Learned estimates of DFT results for materials that may not exist

We ran ML-r2SCAN on orthorhombic PtCu6In [Pnnm] and found that its formation energy is -0.09 eV/atom. When orthorhombic RbMnO4 [Pnma] is calculated with ML-HSE06, the electronic permittivity is 2.70. We ran ML-r2SCAN on a (20-1)-oriented surface of monoclinic Mg12As7Te2 [C2/m] and found that its surface energy is 0.50 J/m2. When SnRh3 [P63/mmc] is calculated with ML-r2SCAN, the formation energy is -0.23 eV/atom. We ran ML-r2SCAN on Ti4Mn2InSiC3 [P-1] and found that its plasma frequency is 2.03 eV. When GaAs0.25Sb0.75/In0.4375Al0.5625As on InP(001) is calculated with ML-HSE06 with spin–orbit coupling (remark: this method failed a lab check), the electron barrier from the first layer into the second is -0.06 eV. When carbon at the oxygen position (CO) in krieselite (Al2GeO4F2) is calculated with ML-HSE06 (remark: further charges may be stable), the transition level above valence band (0/-1) is 4.16 eV. We ran ML-r2SCAN+U on orthorhombic Ti2VO6 [Pmn21] and found that its electron effective mass is 3.3 m_e. When a (110)-oriented surface of cubic ordered Ta0.5Nb0.5 [Pm-3m] is calculated with an ML model of the study of adsorption in HSE06+D4 (starting from r2SCAN's structures), the adsorption energy of H by HSE06+D4 is -1.26 eV. We ran ML-r2SCAN with HSE06's shift on amorphous La54Al19Zr17Hf10 oxynitride with 20% N (remark: a learned potential made the glass; this method failed a lab check) and found that its predicted Tauc gap is 3.72 eV. We ran ML-r2SCAN on crystalline Ta3Ti/a-HfO2 (remark: a learned potential made the glass; this method failed a lab check) and found that its effective work function is 3.72 eV. We ran ML-r2SCAN on Zr4HfCo5 [P4/mmm] and found that its plasma frequency is 4.05 eV. When Al0.59Si0.41Ox glass is calculated with ML-r2SCAN with HSE06's shift (remark: a learned potential made the glass; this method failed a lab check), the predicted Tauc gap is 6.12 eV. When a (011)-oriented surface of orthorhombic BPaO4 [Cmcm] is calculated with ML-r2SCAN, the ionization potential is 7.22 eV. When amorphous Sb9As19Te72 is calculated with ML-r2SCAN+D3 (remark: a learned potential made the glass), the predicted gap without tail states is 0.89 eV. When Al4Ge3SiSe4 [Pm] is calculated with ML-r2SCAN+rVV10 and PBEsol+U, the static dielectric constant is 10.1. When Si0.63Al0.18In0.11Zn0.08Ox glass is calculated with ML-r2SCAN+rVV10 (remark: a learned potential made the glass), the Young's modulus is 75 GPa. We ran ML-r2SCAN+rVV10 with HSE06 band edges on the Nb(110)/rock salt-type KBr(110) interface and found that its electron barrier is 1.28 eV. When orthorhombic Ta2N [Cmcm] is calculated with ML-PBEsol, the shear modulus is 140 GPa. We ran ML-r2SCAN on ClH4Ho(SeO4)2·H2O [P21/c] (remark: 4f levels left out) and found that its predicted band gap is 5.13 eV. When the InAsP (18.75% P)–Al0.75Ga0.25As0.0625Sb0.9375 heterointerface, coherently strained to (001)-oriented GaSb is calculated with ML-HSE06 with spin–orbit coupling (remark: this method failed a lab check), the electron barrier from the first layer into the second is 1.31 eV. We ran ML-r2SCAN+rVV10 with HSE06 band edges on Fm-3m BaTe(100) on Fm-3m PbSe(100), fit 2 and found that its valence offset (film less substrate) is -0.61 eV. We ran ML-r2SCAN on orthorhombic CoSb3 [Cmcm] and found that its plasma frequency is 2.83 eV. When tetragonal La6Mg14In3Fe4Cu9 [I4/mmm] is calculated with ML-r2SCAN, the plasma frequency is 2.21 eV. We ran ML-r2SCAN+rVV10 with HSE06 band edges on anti-Ruddlesden-Popper Ca4P2O(001) with a tetragonal Ba2ZnN2(001) overlayer and found that its valence offset (film less substrate) is -0.32 eV. We ran ML-r2SCAN+rVV10 with HSE06 band edges on cubic SrZrO3(100) with a rhombohedral RbErO2(10-14) overlayer (remark: 4f levels left out) and found that its valence offset (film less substrate) is -0.29 eV. We ran ML-r2SCAN+rVV10 on Ag and Bi on each other's sites in AgBi6S9 [C2/m] (charge: 0) and found that its energy to exchange two nearby atoms is -0.06 eV. We ran ML-HSE06 with spin–orbit coupling on the In0.75Ga0.25As0.9375P0.0625–Al0.25Ga0.75As0.125Sb0.875 heterointerface, coherently strained to (001)-oriented GaSb (remark: this method failed a lab check) and found that its electron barrier from the first layer into the second is 0.92 eV. We ran ML-r2SCAN with HSE06 band edges on the ScGa3/InAlAs2(110) interface (remark: this method failed a lab check) and found that its electron barrier is 0.41 eV. When tetragonal Hf3Sc10V5N12 [P4mm] is calculated with ML-r2SCAN, the resistivity at 300 K is 29.2 μΩ cm. We ran ML-r2SCAN on Y6SbV3S2 [C2/m] and found that its predicted band gap is 0.00 eV. We ran ML-r2SCAN on monoclinic K4Ti2(PO4)F9 [P21/c] and found that its hole mass is 33 m_e.